ML-r²SCAN gives Er4Ni2GaGe4 (C2/m) an intensity reflection coefficient at 550 nm of 49.6 %.
ML-r²SCAN gives Sr2Mg5Sc20Cu10Pd3 (R-3m, no. 166) an intensity reflection coefficient at 550 nm of 50.1 %.
ML-r²SCAN predicts that Ba4MgZrGa4Pd4 (P2_1/m, no. 11) has an intensity reflection coefficient at 550 nm of 51.2 %.
ML-r²SCAN predicts that Co2NiIr (I-4m2) has an intensity reflection coefficient at 550 nm of 66.2 %.